Machine-learning estimates, not calculations

With surrogate HSE06, we obtain for Fe on Y's site next to Hf on Y's site in cubic Y2O3 (space group Ia-3) (remark: shallow levels aren't counted) a charge-state transition level (2+/+) referenced to the VBM of 0.79 eV. With estimated HSE06, we obtain for interstitial cobalt next to interstitial vanadium in C (space group No. 227) (remark: shallow levels aren't counted) a charge-state transition level (+/0) referenced to the VBM of 3.04 eV. Calculations on germanium replacing silicon next to rhenium replacing silicon (Ge_Si–Re_Si) in quartz (SiO2) (space group No. 154) with surrogate HSE06 (remark: shallow levels aren't counted) yield a charge-state transition level (+/0) referenced to the VBM of 4.22 eV. Calculations on lutetium replacing hafnium next to molybdenum replacing hafnium (Lu_Hf–Mo_Hf) in baddeleyite-type HfO2 with ML-estimated HSE06 (remark: shallow levels aren't counted) yield a charge-state transition level (0/-) referenced to the VBM of 3.48 eV.